{"formula": "Ga3InN4", "sg": "Pm", "case": "Si on Ga's site", "xc": "ML-r2SCAN with HSE06 band edges", "remark": "further charges may be stable", "(+/0) thermodynamic transition level below the conduction band edge [eV]": 0.02}
{"formula": "ordered HgSe0.75S0.25", "sg": "Pmn21, #31", "xc": "ML-DFT (r2SCAN)", "interband ε2 at 2 eV": 5.61}